Estimated by a model fitted to DFT

At the ML-estimated r2SCAN+rVV10 level, I41/amd Sn(101) on C2/c Nb2O5(100) (remark: this method failed a lab check: work of separation) shows a work of separation of 0.5 J/m².